formula & symmetry & method & predicted band gap [eV] \\
\hline
monoclinic Sr$_{2}$In$_{6}$NiPt$_{4}$Rh$_{3}$ & Pm & ML-HSE06 & 0.00 \\
monoclinic CsTlBiF$_{6}$ & P2$_{1}$/c & ML-GW (G₀W₀@HSE06) & 4.89 \\